Machine-learning estimates, not calculations

ML-estimated hybrid DFT (HSE06) predicts that the Ni_{Zr}–Vac_{Zr} center in monoclinic ZrO2 (remark: shallow levels aren't counted) has a (-4/-6) CTL above the VBM of 2.59 eV.
ML-hybrid DFT (HSE06) predicts that Cu on Hf's site next to interstitial H in monoclinic HfO2 (P21/c) (remark: shallow levels aren't counted) has a (-2/-4) CTL above the VBM of 4.99 eV.
surrogate hybrid DFT (HSE06) gives the Mn_{Al}–O_{N} center in AlN (remark: shallow levels aren't counted) a (+1/0) CTL above the VBM of 1.54 eV.
surrogate hybrid DFT (HSE06) predicts that the Zr_{Ga}–Vac_{As} center in GaAs (remark: shallow levels aren't counted) has a (0/-1) CTL above the VBM of 1.08 eV.
surrogate hybrid DFT (HSE06) predicts that the Ta_{Si}–Vac_{N} center in β-Si3N4 (remark: shallow levels aren't counted) has a (0/-1) CTL above the VBM of 3.67 eV.
surrogate hybrid DFT (HSE06) gives the B_{Si}–Mn_{i} center in 3C-SiC (remark: shallow levels aren't counted) a (+1/0) CTL above the VBM of 1.61 eV.
ML-hybrid DFT (HSE06) gives P on Ce's site next to interstitial Be in ceria (CeO2) (Fm-3m) (remark: shallow levels aren't counted) a (+1/-1) CTL above the VBM of 2.98 eV.
ML-predicted hybrid DFT (HSE06) predicts that the Sb_{Si}–F_{i} center in α-quartz SiO2 (remark: shallow levels aren't counted) has a (0/-2) CTL above the VBM of 5.91 eV.
ML-estimated hybrid DFT (HSE06) gives the Be_{Zr}–H_{i} center in zircon-type ZrSiO4 (remark: shallow levels aren't counted) a (+2/+1) CTL above the VBM of 0.11 eV.
ML-estimated hybrid DFT (HSE06) gives the Mo_{Zn}–O_{Se} center in ZnSe (remark: shallow levels aren't counted) a (+1/0) CTL above the VBM of 1.26 eV.
surrogate hybrid DFT (HSE06) gives Hf on Y's site next to I on O's site in cubic Y2O3 (Ia-3) (remark: shallow levels aren't counted) a (0/-1) CTL above the VBM of 5.25 eV.
estimated hybrid DFT (HSE06) predicts that Y on In's site next to interstitial Cr in InGaZnO4 (P2/m) (an ordered alloy) (remark: shallow levels aren't counted) has a (+4/+3) CTL above the VBM of 0.12 eV.